These calculated values have been blurred a little, so none is exact

According to approximate HSE06, a complex of Ca at a site normally held by Ga and the In-on-Ga substitution at nearest-neighbour separation in wurtzite GaN has a binding energy evaluated at the valence band's top of -0.4 eV. At the approximate HSE06 level, C on O's site next to Zr on Hf's site in monoclinic HfO2 (space group P21/c) shows a stabilization energy of the pair in C_O(-2) + Zr_Hf(0) → C_O–Zr_Hf(-2) of -0.1 eV. According to approximate HSE06, the nearest-neighbour pair of the C_i defect and substitutional Ge on the Si site in 4H-SiC has a neutral complex dissociation energy of -0.06 eV. At the approximate HSE06 level, a complex of Hf on the Al site and a missing Al atom in α-Al2O3 (space group R-3c) (remark: v_Al can rearrange into a lower defect) shows a binding energy (attraction positive) for Hf_Al(+1) + v_Al(-2) → Hf_Al–v_Al(-1) of 1.59 eV.